These calculated values have been blurred a little, so none is exact

approximate hybrid DFT (HSE06) predicts that P on Se's site next to a vacancy of W in 2H-WSe2 (space group P63/mmc) (remark: P_Se–v_W(+1) can rearrange into a lower defect; P_Se–v_W(0) can rearrange into a lower defect; P_Se–v_W can rearrange into a lower defect) has a (+/0) level relative to the valence band maximum of 0.11 eV.
approximate hybrid DFT (HSE06) predicts that a defect pair of a vacant In site and Mg substituting for In in bixbyite In₂O₃ has a (-/3-) level relative to the valence band maximum of 2.76 eV.
approximate hybrid DFT (HSE06) predicts that a defect pair of N in an interstitial position and S substituting for O in baddeleyite-type HfO₂ (remark: S_O–N_i(+1) can rearrange into a lower defect; S_O–N_i(-1) can rearrange into a lower defect; S_O–N_i can rearrange into a lower defect; a level of S_O–N_i may be missing) has a (+/-) level relative to the valence band maximum of 3.86 eV.
approximate hybrid DFT (HSE06) predicts that P on Si's site next to vanadium (V, which isn't a vacancy) on Si's site in 4H-SiC (space group P63mc) (remark: at or just beyond a band edge in HSE06) has an acceptor ionization energy (0/-) of 3.7 eV.
approximate hybrid DFT (HSE06) gives Cd on Ga's site next to interstitial F in wurtzite GaN (space group P63mc) (remark: Cd_Ga–F_i(+1) can rearrange into a lower defect; Cd_Ga–F_i can rearrange into a lower defect) a (+/0) level relative to the valence band maximum of 0.17 eV.
approximate hybrid DFT (HSE06) gives a vacant Zr site in ordered Hf₀.₅Zr₀.₅O₂ (space group Pc, No. 7) (ordered alloy phase) (remark: v_Zr can rearrange into a lower defect) a (2-/4-) level relative to the valence band maximum of 1.88 eV.
approximate hybrid DFT (HSE06) gives O vacancy in wurtzite BeO (space group P63mc) a (2+/+) level relative to the valence band maximum of 4.18 eV.
approximate hybrid DFT (HSE06) gives a defect pair of C substituting for O and Al substituting for Si in alpha-quartz SiO₂ (remark: Al_Si–C_O(0) has rearranged away from the named sites) a (+/0) level relative to the valence band maximum of 3.26 eV.
approximate hybrid DFT (HSE06) predicts that a defect pair of Si substituting for Ga and Se substituting for As in GaAs has a (2+/0) level relative to the valence band maximum of 0.82 eV.
approximate hybrid DFT (HSE06) gives a defect pair of a native O interstitial and Si substituting for Y in cubic Y₂O₃ (space group Ia3̄, No. 206) a (+/-) level relative to the valence band maximum of 1.29 eV.
approximate hybrid DFT (HSE06) predicts that a defect pair of Y substituting for Al and Ti substituting for Al in α-Al₂O₃ (space group R3̄c, No. 167) has a (+/0) level relative to the valence band maximum of 4.47 eV.
approximate hybrid DFT (HSE06) gives a defect pair of H in an interstitial position and Al substituting for Zr in monoclinic ZrO₂ a (0/2-) level relative to the valence band maximum of 4.22 eV.
approximate hybrid DFT (HSE06) predicts that B substituting for Si in zircon-type HfSiO₄ has an acceptor ionization energy (0/-) of 1.17 eV.
approximate hybrid DFT (HSE06) predicts that a defect pair of Nb substituting for Sn and Al substituting for Sn in rutile SnO₂ has a (+/0) level relative to the valence band maximum of 0.23 eV.
approximate hybrid DFT (HSE06) predicts that a defect pair of Y substituting for Ti and Al substituting for Ti in anatase TiO₂ (space group I4₁/amd, No. 141) (remark: the host may rearrange around Al_Ti–Y_Ti(+1); a lower state of Al_Ti–Y_Ti(+1) may be missing) has a (+/0) level relative to the valence band maximum of 1.1 eV.
approximate hybrid DFT (HSE06) predicts that a defect pair of a vacant Zn site and Ag substituting for Zn in ZnO has a (+/0) level relative to the valence band maximum of 0.52 eV.
approximate hybrid DFT (HSE06) predicts that N on O's site next to Sr on La's site in hexagonal La2O3 (space group P-3m1) (remark: the host may rearrange around N_O–Sr_La(+2)) has a (3+/2+) level relative to the valence band maximum of 1.74 eV.